The numbers that follow are not calculations or measurements: all are machine-learned estimates of what the specified method would give. Some random noise has been added.

For the relaxed adhesion energy (work per area to split the interface, minimized over which surface keeps the impurity) of Hf(0001)/Ta2C(01-11) (anti-CdI2 structure) with 4.8e14 F atoms per square centimetre between film and substrate (remark: this method has passed no lab check, and failed one on pairs that react), surrogate r2SCAN+rVV10 yields 2.34 J/m².
Using surrogate r2SCAN+rVV10, we find that the relaxed separation work for Au(111)/B-ended rhenium diboride-type ReB2(0001) with 1.2e15 S atoms per square centimetre between film and substrate (remark: this method has passed no lab check, and failed one on pairs that react) is 0.42 J/m².
The surrogate r2SCAN value of the work of separation after relaxation for an overlayer of Ag(001) on C40-type TaSi2(11-21) with a sheet density of 1.1e15 Cl atoms per cm² at the buried interface (remark: not checked against measurements) is about 0.50 J/m2.
For the work of separation after relaxation for TiN(001) on C-ended W2C(110) (ζ-Fe2N structure) with N at an areal density of 8.8 nm^-2 trapped beneath the film (remark: not checked against measurements), the surrogate r2SCAN value is about 1.4 J/m2.
For the AgMg(110)/Mg-ended aluminium diboride-type MgB2(0001) stack with a sheet density of 4.5e14 N atoms per cm² between the layers (remark: this method has passed no lab check, and failed one on pairs that react), the relaxed separation work at the surrogate r2SCAN+rVV10 level of theory is 2.7 J/m2.
Entry for Sn(100) on ZrO2(110) (polar orthorhombic hafnia structure) with 8.1 atoms/nm² of S trapped beneath the film (remark: this method failed a lab check: a work of adhesion's change between two substrates): surrogate r2SCAN+rVV10 interfacial work of separation = 1.1 J/m2.
For the relaxed work of adhesion for In(101) on YF3(111) (β-YF3 structure) with 6.7e14 B atoms per square centimetre between them (remark: not checked against measurements), the surrogate r2SCAN value is 0.3 J/m².
For the Ag(111)-on-Ta2O5(100) (B-type pentoxide structure) interface carrying 4.7 atoms of O per square nanometre (remark: this method failed a lab check: a work of adhesion's change between two substrates), the relaxed separation work (lower of the values for leaving the impurity on the film or on the substrate) at the surrogate r2SCAN+rVV10 level of theory is 0.78 J/m2.
